Machine-learning estimates, not calculations

| formula | system | theory | fixed-charge binding energy for P_O(+5) + v_O(+2) → P_O–v_O(+7) [eV] |
|---|---|---|---|
| monoclinic HfO2 | P on O's site next to a vacancy of O | ML-estimated HSE06 | -1.29 |